Rough figures, taken from calculations and perturbed at random.

For reference, the approximate r2SCAN vacancy formation energy E_f for migration of the Nb_{Cu}–Va_{Cu} pair in fcc Cu is 0.98 eV.
System: migration of the Mn_{Ni}–Va_{Ni} pair in fcc Ni; functional: approximate r2SCAN; vacancy formation energy E_f: 1.5 eV.
Within approximate r2SCAN, the vacancy formation energy E_f for migration of the Cr_{Nb}–Va_{Nb} pair in bcc Nb comes to 2.10 eV.
For Ru migration by the vacancy mechanism in Al (Fm-3m, fcc, on Al's site, paired with a vacancy of Al), the approximate r2SCAN vacancy formation energy E_f is about 0.87 eV.
Within the approximate r2SCAN approximation, the vacancy formation energy E_f for migration of the Nb_{Pt}–Va_{Pt} pair in fcc Pt (remark: The lowest form has the vacancy as far from the guest as the definition allows, so they may repel, and be kept together only by the definition) takes the value about 0.88 eV.
Within the approximate r2SCAN approximation, the vacancy formation energy E_f for Ti migration by the vacancy mechanism in Ir (Fm-3m, fcc, on Ir's site, paired with a vacancy of Ir) takes the value about 1.91 eV.
Result for migration of the Nb_{Ni}–Va_{Ni} pair in fcc Ni, approximate r2SCAN level, vacancy formation energy E_f: 1.6 eV.
In the approximate r2SCAN description of migration of the Cr_{Al}–Va_{Al} pair in fcc Al (remark: The lowest form has the vacancy as far from the guest as the definition allows, so they may repel, and be kept together only by the definition), the vacancy formation energy E_f is 1.20 eV.
According to approximate r2SCAN, the vacancy formation energy E_f for migration of the Ga_{Rh}–Va_{Rh} pair in fcc Rh equals about 1.5 eV.
Approximate r2SCAN | migration of the Ag_{Ti}–Va_{Ti} pair in hcp Ti | vacancy formation energy E_f | about 2.06 eV
In this work, the vacancy formation energy E_f for migration of the Mg_{Rh}–Va_{Rh} pair in fcc Rh at the approximate r2SCAN level is 2.04 eV.
The approximate r2SCAN data give the vacancy formation energy E_f for migration of the Mn_{W}–Va_{W} pair in bcc W as about 3.6 eV.
